Surrogate-model predictions

At the ML-estimated HSE06 level, Sn on In's site next to Sn on Zn's site in InGaZnO4 (P2/m) (an ordered alloy) (remark: shallow levels aren't counted) shows a (3+/2+) thermodynamic transition level above the valence band edge of 2.76 eV.